Neural-network predictions for known or invented materials.

## Cs4Ge8S3 (space group R-3m, #166)
ML-DFT-HSE06 results
estimated band gap Eg: 1.20 eV

## BeSbAs (space group C2/m, #12)
ML-DFT-HSE06 results
estimated band gap Eg: 0.09 eV

## TiH15C13Br5N6 (space group R3m, #160)
ML-DFT-HSE06 results
estimated band gap Eg: 2.81 eV

## AlSi4O8N2Br (space group P21/m, #11)
ML-DFT-HSE06 results
estimated band gap Eg: 3.96 eV

## SrIrIn2 (space group Cmcm)
ML-DFT-HSE06 results
estimated band gap Eg: 0.00 eV

## C9H11NO4Se (space group P21)
ML-DFT-HSE06 results
estimated band gap Eg: 4.64 eV

## Na2AgAs (space group Cmcm, #63)
ML-DFT-HSE06 results
estimated band gap Eg: 1.19 eV

## Ga2Hf2O7 (space group C2/m, #12)
ML-GW (G₀W₀@r2SCAN) results
estimated band gap Eg: 6.24 eV

## Au7Zn2Ga (space group C2/c, #15)
ML-DFT-HSE06 results
estimated band gap Eg: 0.00 eV

## Mn7CuAl8O16 (space group P-6m2)
ML-DFT-HSE06 results
estimated band gap Eg: 1.87 eV

## GdIn3(PO4)4 (space group Cm, #8)
ML-DFT-HSE06 results
estimated band gap Eg: 5.19 eV

## Er6CoBr10 (space group P-1)
ML-DFT-HSE06 results
remark: 4f levels left out
estimated band gap Eg: 0.80 eV

## Y2MgNSe2F (space group P21/m, #11)
ML-DFT-HSE06 results
estimated band gap Eg: 2.98 eV

## FrLi2Fe2F10 (space group P21, #4)
ML-DFT-HSE06 results
estimated band gap Eg: 2.19 eV

## Ba2Na2Nb6Cu9O31 (space group P-1, #2)
ML-DFT-HSE06 results
estimated band gap Eg: 1.15 eV

## SrCaHg2O4 (space group P21/m)
ML-DFT-HSE06 results
estimated band gap Eg: 3.33 eV

## H16C12S2N3 (space group P-1, #2)
ML-GW (G₀W₀@r2SCAN) results
estimated band gap Eg: 3.80 eV

## CdTe2 (space group P-421m, #113)
ML-DFT-HSE06 results
estimated band gap Eg: 1.52 eV

## CaZrO3 (space group Pm-3m, #221)
ML-DFT-HSE06 results
estimated band gap Eg: 4.58 eV

## Ti3TaN4 (space group R3c)
ML-DFT-HSE06 results
estimated band gap Eg: 0.00 eV

## C5H8Cl4S6 (space group P-1, #2)
ML-DFT-HSE06 results
estimated band gap Eg: 2.61 eV

## CdAgAuTe2 (space group P3m1)
ML-HSE06+D3 results
estimated band gap Eg: 0.00 eV

## AlZnInGa2O7 (space group P63mc, #186)
ML-DFT-HSE06 results
estimated band gap Eg: 3.70 eV

## KNi2CoO6 (space group C2/c)
ML-DFT-HSE06 results
estimated band gap Eg: 2.80 eV